MgRh3Si7 (R-3c, no. 167), neutral V_Rh defect, in the rhodium-rich limit | ML-r²SCAN | E_form: 3.6 eV
Ba6Sc4CuSn3Pd2 (Pm), neutral Pd vacancy, Pd-rich | ML-r²SCAN | E_form: 2.2 eV
Na4CuAgBi2 (C2/m), neutral Bi vacancy, Bi-rich | ML-r²SCAN | E_form: 2.3 eV
YNiGa2 (Cmcm, no. 63), neutral V_Y defect, in the yttrium-rich limit | ML-r²SCAN | E_form: 3.7 eV